formula, functional, remark, work of separation [J/m^2]
bilayer RbB(OH)4, ML-r2SCAN+rVV10, this method failed a lab check, 0.49
bilayer SnSeS, ML-r2SCAN+rVV10, this method failed a lab check, 0.25
bilayer Nb2MoS6, ML-r2SCAN+rVV10, this method failed a lab check, 0.37
bilayer VTe2Cl2, ML-r2SCAN+rVV10, this method failed a lab check, 0.25
bilayer TiTeSe, ML-r2SCAN+rVV10, this method failed a lab check, 0.33
bilayer AgAlP2Se6, ML-r2SCAN+rVV10, this method failed a lab check, 0.26
bilayer InGeSe3, ML-r2SCAN+rVV10, this method failed a lab check, 0.26
bilayer Pb5S2I6, ML-r2SCAN+rVV10, this method failed a lab check, 0.22